# Estimates from a network trained on simulations for real and hypothetical materials (not first-principles results)

Calculations on Li2TiN2 in P-3m1 with ML-r2SCAN yield an ion-clamped dielectric constant of 9.
Calculations on the ordered Ba0.75Sr0.25O(100) surface in Pm-3m with ML-r2SCAN yield a VBM depth below vacuum of 3.1 eV.